# Predictions of a model fitted to DFT for real and hypothetical materials

ML-r²SCAN+rVV10 run on amorphous Hf71Ga29 oxide (remark: a learned potential made the glass) finished: Young's modulus = 140 GPa
ML-r²SCAN+rVV10 run on amorphous Si22H47C31 (density 2.307 g/cm³) (remark: a learned potential made the glass) finished: Young's modulus = 161 GPa
ML-r²SCAN+rVV10 run on amorphous 51.7TiO2–24.5La2O3–7.9Ta2O5–15.9GeO2 (mol%) (remark: a learned potential made the glass) finished: Young's modulus = 93 GPa
ML-r²SCAN+rVV10 run on amorphous 70SiO2–30HfO2 (mol%) (remark: a learned potential made the glass) finished: Young's modulus = 73 GPa